Machine-learning estimates, not calculations

[ML-predicted HSE06] monoclinic HfO2, nearest-neighbour configuration of one Cu atom in an interstitial position and the F interstitial (remark: shallow levels aren't counted): distance of the 0/-2 level below the conduction band = 0.63 eV
[surrogate HSE06] α-Al2O3, complex of a Be_Al substitution and Cl on the O site (remark: shallow levels aren't counted): CBM-referenced depth of ε(+2/+1) = 7.32 eV